Estimates, from a fitted model

ML-estimated lattice parameter [Å]
TbTiFe11 (space group I4/mmm) 8.87
cubic Sb2Pb3S8 (space group P2_13) 8.42
FeV3 (space group Pm-3n) 4.768
rhombohedral Fe0.82Co2.18Sn2S2 (space group R-3m) 5.447
hexagonal BaLaH (space group P-62c) 5.793
cubic BiSSc (space group F-43m) 4.276
tetragonal Y2DyBrO4 (space group P4/mmm) 4.562
cubic TiGe (space group Pm-3m) 4.023
tetragonal K2LiBe2F7 (space group P-42_1m) 7.67
tetragonal Ti0.87Ni0.13O2 (space group P4_2/mnm) 4.430
hexagonal SiAg2 (space group P6_3/mmc) 5.199
tetragonal InH3Ba2O5 (space group I-42d) 9.79
NaCuH3Ti3O6 (space group P213) 7.17
tetragonal CrSbP (space group P4/nmm) 5.542
cubic Pd2.98Au0.02Pb (space group Pm-3m) 4.052
Ce2Mn3Cu8.85Rh0.15As7 (space group P-6) 9.80
rhombohedral CuBClN (space group R3m) 3.987
hexagonal Li3RbZr2Ge12O30 (space group P6/mcc) 9.83
cubic Ho0.3Cr0.7 (space group Im-3m) 7.20
tetragonal Cs5FeSb5Te13Cl6 (space group P4/nmm) 10.06
PdNCl (space group R-3m) 4.822
hexagonal Fe0.96Mn2.04Sn (space group P6_3/mmc) 5.552
tetragonal Fe7Si0.2Ge0.8 (space group I4/mmm) 5.984
cubic Al1.22V0.78Fe2 (space group Fm-3m) 5.421
cubic Ti0.26Ca0.37La0.37Ni0.97Pd0.03Si (space group F-43m) 6.42
YNbS4 (space group I41/acd) 9.02
cubic Cu2Bi (space group Fd-3m) 6.57
tetragonal CSbO2NF2 (space group I-4) 9.86
tetragonal SrYbFeCaO5 (space group P4mm) 3.953